Rough figures, taken from calculations and perturbed at random.

Approximate r2SCAN with hybrid band edges | amorphous Zr0.9Sc0.1O1.95 on InAs (remark: a learned potential made the glass; this method failed its lab check) | conduction band offset ΔEc (positive if lower in InAs) | about 2.82 eV
Property: n-type SBH; system: the TiIr–F-terminated diamond(110) interface (remark: this method failed its lab check); approximate r2SCAN with HSE06 band edges value: about 1.73 eV.
The entry for the Heusler Co₂FeSi(110)/cubic AlP(110) interface (remark: this method failed a lab check: a barrier's change between two metals on one substrate) records the approximate r2SCAN+rVV10 with HSE06 band edges n-type SBH as about 0.0 eV.
When Pb(110)/monolayer InSe (remark: this method failed a lab check: a barrier's change between two contacts, against spectra) is treated with approximate r2SCAN+rVV10 with HSE06 band edges, the n-type SBH is about -0.41 eV.
